Machine-learning estimates, not calculations

crystal	case	functional	remark	transition level for +3/+1 relative to the VBM [eV]
rutile SnO2	Nb_Sn-Be_i pair	ML-estimated HSE06	shallow levels aren't counted	2.74